The numbers that follow are not calculations or measurements: all are machine-learned estimates of what the specified method would give. Some random noise has been added.

The interface segregation energy (lowest-energy interface site minus semiconductor bulk site) obtained with surrogate r2SCAN for one B atom in place of a host Si atom placed at the Hf2Cu-on-Si(001) interface (remark: an idealized interface) is -1.9 eV.
The value we adopt for the surrogate r2SCAN interfacial dopant segregation energy of one H atom in an interstitial position in the interfacial region of YB2/Si(111) (remark: an idealized interface) is about -1.8 eV.
When an interstitial Ti atom where Au meets Ge(001) (remark: an idealized interface) is treated with surrogate r2SCAN, the segregation energy per atom (most stable interface position minus a position inside the semiconductor) is -2.8 eV.
Based on surrogate r2SCAN, the segregation energy for an interface between Hf3Ge2 and Si(001) containing S at an interstitial site (remark: an idealized interface) is estimated at -2.3 eV.
The minimum segregation energy (interface minus semiconductor interior, at the most favourable site) obtained with surrogate r2SCAN for interstitial Cu at the interface that Ge(001) forms with V (remark: an idealized interface) is about -1.4 eV.
The table lists the surrogate r2SCAN interfacial segregation energy (energy at the preferred interface site, taking the semiconductor interior as zero) for the Cu_i defect sitting between the Cd film and the Si(111) surface (remark: an idealized interface) as -1.4 eV.
This section concerns an interstitial Cr atom placed at the amorphous ScTaO4-on-SiGe(001) interface (remark: an idealized interface; a learned potential made the glass), whose dopant segregation energy in surrogate r2SCAN is -2.2 eV.
For the energy of segregation (dopant at the optimal interface site minus dopant in the semiconductor) for the In_Si substitutional defect at the junction of ZrNi3 and Si(001) (remark: an idealized interface), the surrogate r2SCAN value is -1.4 eV.
In this work, the interfacial segregation energy for Cr at an interstitial site at the Hf5Ge3/Si(001) interface (remark: an idealized interface) at the surrogate r2SCAN level is -2.9 eV.
Entry for substitutional In on the Si site where Hf3Si2 meets Si(111) (remark: an idealized interface): surrogate r2SCAN interface segregation energy = -1.11 eV.
The surrogate r2SCAN interface segregation energy (lowest-energy interface site minus semiconductor bulk site) for a single Ni interstitial at the Si(110) face beneath a layer of HfOs (relaxed from COD 1523505) (remark: an idealized interface) is about -1.44 eV.
